Approximate values from a learned model

Crystal, Functional, Remark, EWF [eV]
Pd3Ba–a-HfO2 interface, ML-r2SCAN meta-GGA, a learned potential made the glass; this method failed a lab check, 3.84
crystalline VWC2–a-ZrO2 interface, ML-r2SCAN meta-GGA, a learned potential made the glass; this method failed a lab check, 4.26
largely disordered HfLu–a-SiO2 interface, ML-r2SCAN meta-GGA, a learned potential made the glass; this method failed a lab check, 3.29
largely disordered CaMg–a-ZrO2 interface, ML-r2SCAN meta-GGA, a learned potential made the glass; this method failed a lab check, 3.45
"crystalline Al–a-ZrO2 interface, with 4.5 O/nm² at the interface", ML-r2SCAN meta-GGA, a learned potential made the glass; this method failed a lab check, 3.53
Sb3Sc on amorphous HfO2, ML-r2SCAN meta-GGA, a learned potential made the glass; this method failed a lab check, 3.74
Zr3Sc–a-Al2O3 interface, ML-r2SCAN meta-GGA, a learned potential made the glass; this method failed a lab check, 3.59
Tc3Rh on amorphous ZrO2 with 4.5 O/nm² between them, ML-r2SCAN meta-GGA, a learned potential made the glass; this method failed a lab check, 4.70
largely disordered RhHf–a-Al2O3 interface, ML-r2SCAN meta-GGA, a learned potential made the glass; this method failed a lab check, 3.77
Ta3In–a-Al2O3 interface, ML-r2SCAN meta-GGA, a learned potential made the glass; this method failed a lab check, 4.02
Ru3Ni–a-SiO2 interface, ML-r2SCAN meta-GGA, a learned potential made the glass; this method failed a lab check, 4.41
Au3Ca–a-HfO2 interface, ML-r2SCAN meta-GGA, a learned potential made the glass; this method failed a lab check, 3.68
Ir3Ta–a-ZrO2 interface, ML-r2SCAN meta-GGA, a learned potential made the glass; this method failed a lab check, 4.51
Pt–a-SiO2 interface, ML-r2SCAN meta-GGA, a learned potential made the glass; this method failed a lab check, 5.15
largely disordered LaNb on amorphous HfO2, ML-r2SCAN meta-GGA, a learned potential made the glass; this method failed a lab check, 3.34
Hf3Mo–a-Al2O3 interface, ML-r2SCAN meta-GGA, a learned potential made the glass; this method failed a lab check, 3.65